1. AcBr6K2Na [Fm-3m]: ML-r2SCAN with spin–orbit coupling k-linear conduction-band spin-splitting coefficient 0.0000 eV Å